Machine-learning estimates for possibly hypothetical materials (not simulated directly):

Formula & Symmetry & System & Theory & Remark & Result \\
\hline
Na$_3$BN$_2$ & P2$_1$/c & missing B atom (V$_{B}$), under the most favorable growth conditions for the defect & ML-r2SCAN with HSE06 band edges & further charges may be stable & E$_{form}$ (E$_F$ at midgap) 1.4 eV \\
chalcopyrite BeGeP$_2$ & - & substitutional O on the P site (O$_{P}$), under the most favorable growth conditions for the defect & ML-r2SCAN with HSE06 band edges & further charges may be stable & E$_{form}$ (E$_F$ at midgap) 3.6 eV \\
Ti$_4$P$_3$/6H-SiC(000$\bar{1}$) contact & - & - & ML-r2SCAN with HSE06 band edges & this method failed a lab check & n-SBH 0.9 eV \\
Mo$_2$B/AlP(110) contact & - & - & ML-r2SCAN with HSE06 band edges & this method failed a lab check & n-SBH 0.6 eV \\
Ra4Sc7HfZr4AsS23 & P1 & - & ML-r2SCAN+rVV10 & - & bulk modulus B$_0$ 50 GPa \\
hexagonal Tb(0001)/orthorhombic PbCl$_2$(001), lattice match 3 & - & - & ML-r2SCAN+rVV10 & this method failed a lab check & work of separation per unit area 1.9 J/m2 \\
WCu3As4 & P-6m2 & (11-20) surface & ML-RPBE & - & ΔE$_{ads}$(OOH) at the RPBE level 3.3 eV \\
Ge–As–Se glass (33 at.% Ge, 13 at.% As and 54 at.% Se) & - & - & ML-r2SCAN with HSE06's shift & a learned potential made the glass; this method failed a lab check & estimated Tauc band gap 1.3 eV \\
ordered Ge$_{0.5}$Sn$_{0.5}$Se$_2$(110) surface & I$\bar{4}$ & - & ML-r2SCAN+rVV10 & - & surface energy σ 0.5 J/m2 \\
junction between LaAl$_{0.5}$Lu$_{0.5}$O$_3$ and Sr$_{0.5}$Ca$_{0.5}$ZrO$_3$ on KTa$_{0.75}$Nb$_{0.25}$O$_3$(001) & - & - & an ML model of a dielectric-dependent hybrid + SOC & this method failed a lab check & conduction band offset of Sr$_{0.5}$Ca$_{0.5}$ZrO$_3$ with respect to LaAl$_{0.5}$Lu$_{0.5}$O$_3$ -1.3 eV \\
YSbO$_4$ & Cm & - & ML-r2SCAN & - & m$_e$* 0.5 m₀ \\
Rh$_2$YGe(111) surface & Fm$\bar{3}$m & - & ML-r2SCAN & - & work function 3.4 eV \\
Er$_3$CuSiS$_7$ & P6$_3$ & S and Er on each other's sites, charge: 0 & ML-r2SCAN+rVV10 & - & formation energy of a close antisite pair 6.2 eV \\
monoclinic Y$_2$MoO$_6$(010)/rock-salt MgO(100) heterointerface & - & - & ML-r2SCAN+rVV10 with HSE06 band edges & - & valence band offset of Y$_2$MoO$_6$ with respect to MgO -0.3 eV \\
R-3m NaRhO2(10-14) on Fm-3m PrN(100) & - & - & ML-r2SCAN+rVV10 with HSE06 band edges & 4f levels left out & valence band offset of NaRhO$_2$ with respect to PrN -0.9 eV \\
NaAc$_3$GeSe$_3$ & I4$_1$32 & - & ML-HSE06 & - & estimated band-gap energy 0.6 eV \\